{"formula": "interface of Sr₀.₅Ca₀.₅Zr₀.₇₅Hf₀.₂₅O₃ with BaTiO₃ grown on Sr₀.₅Pb₀.₅TiO₃(001)", "xc": "an ML model of a dielectric-dependent hybrid+SOC", "remark": "this method failed a lab check", "CBM of BaTiO₃ relative to Sr₀.₅Ca₀.₅Zr₀.₇₅Hf₀.₂₅O₃ [eV]": -2.07}
{"formula": "Pt(001) on a RuB₂(210) substrate", "xc": "ML-r2SCAN+rVV10", "remark": "this method failed a lab check", "work of separation W_sep [J m⁻²]": 4.23}